Calculated results with some random noise added

HfZrO4 in Pc, Sc_Hf-Y_Hf complex, an ordered alloy; approximate HSE06; binding energy for Sc_Hf(-1) + Y_Hf(-1) → Sc_Hf–Y_Hf(-2) -0.03 eV
monoclinic HfO2 in P21/c, nearest-neighbour pair of a single C atom replacing O and F on the O sublattice; approximate HSE06 (remark: C_O–F_O(+7) has rearranged away from the named sites; C_O–F_O(+7) may not be converged; the host may rearrange around C_O(+6); C_O(+6) may not be converged); binding energy at E_F = the host's own trapped hole's level -1.54 eV
LiTaO3, Na interstitial in charge state +1, rhombohedral; approximate r2SCAN; migration energy (in all three dimensions) 2.34 eV
monoclinic ZrO2 in P21/c, Nb on Zr's site next to Sr on Zr's site; approximate HSE06; binding energy of the -1 complex 0.51 eV